{"compound": "cubic Hf₃Ni₂₀B₆", "space_group": "Fm3̄m", "method": "ML-r2SCAN meta-GGA", "bulk resistivity at room temperature [μΩ·cm]": 38}
{"compound": "C4H5CdN2O4P", "space_group": "P21/c", "method": "ML-HSE06 hybrid DFT", "estimated E_gap [eV]": 4.8}
{"compound": "V(110) on Li2O(111) (antifluorite structure)", "method": "ML-r2SCAN+rVV10 with HSE06 band edges", "ΦBn [eV]": 3.8}
{"compound": "hexagonal K₃As (101̄0)/monoclinic La₂SiO₅ (100)", "method": "ML-r2SCAN+rVV10 with HSE06 band edges", "valence-band offset (K₃As minus La₂SiO₅) [eV]": 3.3}
{"compound": "orthorhombic In₂AlAs₃", "space_group": "Cmc2₁", "method": "ML-r2SCAN meta-GGA", "high-frequency dielectric constant ε∞ (r2SCAN)": 10}
{"compound": "glassy Ta₂O₅–P₂O₅ (52 mol% Ta₂O₅, 48 mol% P₂O₅)", "method": "ML-r2SCAN with HSE06's shift", "remark": "a learned potential made the glass; this method failed a lab check", "estimated E_Tauc [eV]": 4.8}
{"compound": "AlAs0.4375Sb0.5625/Hg0.4375Zn0.25Mg0.3125S0.5Se0.5 on InAs0.375P0.625(001)", "method": "ML-HSE06 + spin-orbit coupling", "remark": "this method failed a lab check", "conduction-band offset (Hg₀.₄₃₇₅Zn₀.₂₅Mg₀.₃₁₂₅S₀.₅Se₀.₅ minus AlAs₀.₄₃₇₅Sb₀.₅₆₂₅) [eV]": -1.0}
{"compound": "O solute in Cu at 750 K", "method": "ML-r2SCAN meta-GGA", "grain boundary segregation free energy [eV]": -0.8}